Surrogate-model predictions

## P63/mmc TaS2(0001) on Fm-3m Mg2Si(111)
ML-predicted r2SCAN+rVV10 results
remark: this method failed a lab check: work of separation
separation work: 1.17 J/m^2